## Sc5Ti10N18 (C2/m, monoclinic)
ML-r2SCAN results
energy of formation: -1.81 eV/atom

## PtInSi2 (Cmce), Pt migration by the vacancy mechanism, path: the easiest
ML-r2SCAN on a learned potential's paths results
migration barrier: 2.14 eV

## Ba3Y4O9 (R-3, rhombohedral)
ML-HSE06 results
estimated band gap: 5.03 eV

## Ba2Mn(OH)6 (P21/c, monoclinic)
ML-HSE06, on the structure from r2SCAN+U results
electronic permittivity: 2.93

## PtIn2 on InP(110)
ML-r2SCAN results
interface energy: 0.89 J/m²

## amorphous 77.3SiO2–22.7P2O5 (mol%)
ML-r2SCAN results
remark: a learned potential made the glass
static dielectric constant: 4.22

## C (P63/mmc, hexagonal), Fe at infinite dilution
ML-r2SCAN+rVV10 results
heat of solution from its element: 5.31 eV

## RbTaO3 (R3m), interstitial H, in the growth that favours it most
ML-r2SCAN with HSE06 band edges results
remark: further charges may be stable
formation energy with Fermi level in mid gap: 0.36 eV

## HgGa2Se2S2 (C2, monoclinic)
ML-r2SCAN+rVV10 results
energy of formation: -0.62 eV/atom

## CaZn3Sn4O12 (Im-3, cubic)
ML-r2SCAN results
hole mass: 4.0 m_e

## film of Zr(0001) on La2SiO5(100)
ML-r2SCAN+rVV10 with HSE06 band edges results
electron barrier: 1.62 eV

## Si0.6875Ge0.3125/Si0.59375Ge0.40625 on Ge0.9Sn0.1(001)
ML-HSE06+SOC results
remark: this method failed a lab check
hole barrier from the first layer into the second: -0.05 eV